# Learned estimates of DFT results for materials that may not exist

ML-r2SCAN shifted to the HSE06 gap predicts that LiRa2ReO6 in #225 has a n(589 nm) of 2.31.
ML-r2SCAN shifted to the HSE06 gap gives EuGdAt2O2 in P21/m a n(589 nm) of 2.13.
ML-r2SCAN+U shifted to the HSE06 gap gives NaVH3BSb2O10 in C2/c a n(589 nm) of 1.82.
ML-r2SCAN shifted to the HSE06 gap gives PuV3Pt3S14O9 in #109 a n(589 nm) of 2.86.
ML-r2SCAN shifted to the HSE06 gap predicts that Ca3SnO5 in #160 has a n(589 nm) of 1.83.
ML-r2SCAN+rVV10 shifted to the HSE06 gap predicts that Mg3Nb2O8 in #12 has a n(589 nm) of 1.92.
ML-r2SCAN shifted to the HSE06 gap + spin-orbit coupling predicts that RbTlCl2 in #123 has a n(589 nm) of 1.94.
ML-r2SCAN shifted to the HSE06 gap predicts that KMgAgF4 in P-1 has a n(589 nm) of 1.51.
ML-r2SCAN+rVV10 shifted to the HSE06 gap gives N10H18O4Pb in P-1 a n(589 nm) of 1.73.
ML-r2SCAN+U shifted to the HSE06 gap predicts that MgSn2(PdO4)2F2 in #2 has a n(589 nm) of 2.40.
ML-r2SCAN+rVV10 shifted to the HSE06 gap predicts that C20H12B2Br2 in P21/c has a n(589 nm) of 2.23.
ML-r2SCAN shifted to the HSE06 gap gives ordered K3Sr1.5Ca0.5InO6 in #5 a n(589 nm) of 1.81.
ML-r2SCAN shifted to the HSE06 gap predicts that CdZn(AsO4)F in #15 has a n(589 nm) of 1.79.
ML-r2SCAN+U shifted to the HSE06 gap gives KCs2CrO4 in #23 a n(589 nm) of 1.78.
ML-r2SCAN+rVV10 shifted to the HSE06 gap gives CuSe3I in R-3m a n(589 nm) of 3.24.
ML-r2SCAN shifted to the HSE06 gap predicts that cesium calcium orthophosphate (CsCaPO4) in #11 has a n(589 nm) of 1.63.
ML-r2SCAN+rVV10 shifted to the HSE06 gap gives ordered K0.6Na0.4PaN2 in #1 a n(589 nm) of 2.50.
ML-r2SCAN shifted to the HSE06 gap + spin-orbit coupling predicts that strontium selenite (SrSeO3) in #62 has a n(589 nm) of 1.87.
ML-r2SCAN shifted to the HSE06 gap predicts that K2RaNb2O7 in I4/mmm has a n(589 nm) of 2.11.
ML-r2SCAN shifted to the HSE06 gap gives lithium hexafluorostannate (Li2SnF6) in #136 a n(589 nm) of 1.45.
ML-r2SCAN shifted to the HSE06 gap predicts that RaCuN3 in #26 has a n(589 nm) of 3.13.
ML-r2SCAN shifted to the HSE06 gap predicts that lithium triniobate (LiNb3O8) in #15 has a n(589 nm) of 2.30.
ML-r2SCAN shifted to the HSE06 gap predicts that Ra2BaAmO6 in #8 has a n(589 nm) of 2.14.
ML-r2SCAN+rVV10 shifted to the HSE06 gap predicts that Cs2KNpBr6 in #225 has a n(589 nm) of 1.69.
ML-r2SCAN shifted to the HSE06 gap gives Cs3AsS3 in #198 a n(589 nm) of 2.01.
ML-r2SCAN shifted to the HSE06 gap gives Y2Ti3In4O15 in #160 a n(589 nm) of 2.16.
ML-r2SCAN shifted to the HSE06 gap predicts that Ba2ThTeO6 in R-3 has a n(589 nm) of 2.23.
ML-r2SCAN+rVV10 shifted to the HSE06 gap predicts that C18H16N2O6 in #2 has a n(589 nm) of 1.88.
ML-r2SCAN shifted to the HSE06 gap predicts that HgBi2Ta2O9 in #12 has a n(589 nm) of 2.36.
ML-r2SCAN shifted to the HSE06 gap + spin-orbit coupling gives Pb3(IO3)2H4 in #15 a n(589 nm) of 2.27.
ML-r2SCAN+rVV10 shifted to the HSE06 gap gives P6MnSe10 in #166 a n(589 nm) of 5.32.
ML-r2SCAN+rVV10 shifted to the HSE06 gap gives C7H20BrO2PGe2 in #2 a n(589 nm) of 1.69.